Every entry in this file is a machine-learned estimate of what the listed functional would return, not a calculated or measured result. Some random noise has been added.

According to ML-HSE, the Eb for neutral defects (isolated defects minus complex) for a vacancy of Te next to Mg on Cd's site in zinc-blende CdTe (F-43m) equals 0.1 eV.
Based on ML-HSE, the defect binding energy (pair and separate parts all uncharged, positive means bound) for the first-neighbour pair formed by an adsorbed F atom and F at a site normally held by S in MoS₂ monolayer is estimated at about 1.89 eV.
If ML-HSE is used for a vacancy–Ni defect pair (VZn–NiZn) in cubic ZnS, the resulting E_b for neutral pair from neutral constituents (energy cost of separating the pair) is 2.7 eV.
For the E_b for neutral pair from neutral constituents (positive if bound) of the complex formed by a vacant tellurium site and interstitial zinc in zinc telluride (ZnTe), ML-HSE yields 2.2 eV.
The ML-HSE functional places the pairing energy (neutral pair from neutral constituents, energy cost of separating the pair) for Al on Ga's site next to interstitial Cr in zinc-blende GaP (F-43m) at 0.8 eV.
The Eb for neutral defects (isolated defects minus complex) that ML-HSE assigns to the calcium-antimony pair (CaIn–SbP) in InP (indium phosphide) is about 0.2 eV.
For the E<sub>b</sub> (energy released on pairing) for neutral defects of the F–Na complex (F<sub>Se</sub>–Na<sub>W</sub>) in 2H-tungsten diselenide, ML-HSE yields about 2.19 eV.
Entry for the complex formed by the niobium interstitial and the nitrogen interstitial (Nb_i–N_i) in zincblende zinc monosulfide (F-43m): ML-HSE complex binding energy for neutral pair from neutral constituents (isolated defects minus complex) = 5.12 eV.
If you need the E_b (neutral defects, > 0 is attractive) for the Fe–H complex (FeAl–HAs) in aluminium arsenide, ML-HSE gives 0.9 eV.
Here the binding energy (positive if they attract) (between neutral defects) for a pair made of a P-for-O substitution and an In-for-La substitution in rhombohedral LaAlO3 is given by ML-HSE as 1.8 eV.
For the binding energy (positive if bound) for neutral pair from neutral constituents for a H substitutional on O complexed with a Li substitutional on Cu in cuprite (Cu2O), the ML-HSE value is -0.6 eV.
